Machine-learning estimates.

With ML-r²SCAN+D3, we obtain for amorphous Sb25Ga53Te22 (remark: a learned potential made the glass) a form. energy of -0.16 eV per atom.
Calculations on Sc on the Ba site in Ba3Sc2O6 (I4/mmm) with ML-r²SCAN with HSE06 band edges (remark: further charges may be stable) yield a (+1/0) charge transition level above the VBM of 3.42 eV.
With ML-r²SCAN+rVV10 with HSE06 band edges, we obtain for ZrGe2 (021) (Cmcm) on top of KH (100) (Fm-3m) (remark: this method failed a lab check) a Schottky barrier Φn of 2.37 eV.
With ML-r²SCAN+rVV10, we obtain for monolayer BiOBr on Au(100) an unrelaxed work of separation W_sep of 0.41 J m-2.